Approximate values from a learned model for known or invented materials (not simulated directly).

AuAl<sub>2</sub>Sc<sub>4</sub> (#13) / ML-r2SCAN+rVV10 / net spin moment 0.003 Bohr magnetons per atom
ordered Hg<sub>0.4</sub>Zn<sub>0.6</sub>O (#7) / ML-r2SCAN+rVV10 / net spin moment 0.000 Bohr magnetons per atom